A fitted model's guesses (not first-principles results)

Task: estimate the ML-r2SCAN with HSE06 band edges result for PdPb2 on BeTe(110) (remark: this method failed a lab check).
Answer: φ_Bn 1.8 eV